Machine-learning estimates, not calculations

Crystal; Method; Remark; W_sep [J/m2]
YGe₃(010) covered by Cr₃C₂(100); ML-r²SCAN+rVV10; -; 4
CaSe(100) covered by InTe(100); ML-r²SCAN+rVV10; this method failed a lab check: work of separation; 0.7
P4mm PbTiO3(100) on Cmc21 Sr2Nb2O7(010); ML-r²SCAN+rVV10; -; 1.3
SnSe(100) [Pnma] covered by TaSi₂(101̄1); ML-r²SCAN+rVV10; this method failed a lab check: work of separation; 1.1
Fm-3m Ag(110) on Fm-3m Co(110); ML-r²SCAN+rVV10; -; 2.4
C2/m Hf2Te(100) on I4/mmm Mn2Au(001); ML-r²SCAN+rVV10; -; 2.2
P21/m MoTe2(001) on Pnnm RuSb2(110); ML-r²SCAN+rVV10; this method failed a lab check: work of separation; 0.4
CoSi₂(111) covered by CoSn(101̄0); ML-r²SCAN+rVV10; -; 2.7
Bi₂Te₃(0001) covered by KPrO₂(0001); ML-r²SCAN+rVV10; -; 0.4
CuGaS₂(110) covered by PrMg₂(110); ML-r²SCAN+rVV10; this method failed a lab check: work of separation; 2
CoSi(111) covered by Nb(111); ML-r²SCAN+rVV10; -; 4.5
SrSi₆N₈(110) covered by TiRe(100); ML-r²SCAN+rVV10; this method failed a lab check: work of separation; 4.2
Fm-3m Pt(100) on Fm-3m K2SnCl6(100); ML-r²SCAN+rVV10; this method failed a lab check: work of separation; 0.5
Bi₂Te₃(0001) covered by LuRh₂(100); ML-r²SCAN+rVV10; this method failed a lab check: work of separation; 2
P4/mmm TaRu(110) on Fd-3m C(111); ML-r²SCAN+rVV10; this method failed a lab check: work of separation; 6.1
Ag(111) on IrO2(101) (rutile structure); ML-r²SCAN+rVV10; this method has passed no lab check, and failed one on pairs that react; 1.5
VNi₃(112) covered by VB(010); ML-r²SCAN+rVV10; -; 5.9
SrF₂(111) covered by ilmenite-type CaSnO₃(0001); ML-r²SCAN+rVV10; -; 0.5
InPO₄(011) covered by NiGe(001); ML-r²SCAN+rVV10; this method failed a lab check: work of separation; 1.3
Ti₆O(0001) covered by TbMg(111); ML-r²SCAN+rVV10; -; 2.9
LaCuOSe(101) covered by MoSi₂(001); ML-r²SCAN+rVV10; this method failed a lab check: work of separation; 1.4
Pm-3m PrMg(110) on P-31m Ta2N(10-10); ML-r²SCAN+rVV10; -; 2.8
AuSn₄(001) covered by TaN(101̄0) [P6̄2m]; ML-r²SCAN+rVV10; -; 2.3
KBrO₃(112̄0) covered by Hf(101̄1); ML-r²SCAN+rVV10; this method failed a lab check: work of separation; 8.1
Cd(0001)/W₂B(101); ML-r²SCAN+rVV10; this method has passed no lab check, and failed one on pairs that react; 2.4
Fm-3m Ni(110) on Pnma HfSi(210); ML-r²SCAN+rVV10; -; 4.1
Ta(110) covered by SiTe₂(0001); ML-r²SCAN+rVV10; -; 2.9
Au(111) covered by Cs(111); ML-r²SCAN+rVV10; -; 1.2
Pb(001)/C-terminated WC(0001); ML-r²SCAN+rVV10; this method has passed no lab check, and failed one on pairs that react; 2.1
Re(0001) covered by Rh₂P(100); ML-r²SCAN+rVV10; -; 5.4
Na₃Sb(0001) covered by HfSe₃(001); ML-r²SCAN+rVV10; -; 0.6
Pnma PdSi(011) on P4/mmm CoPt(100); ML-r²SCAN+rVV10; -; 3.5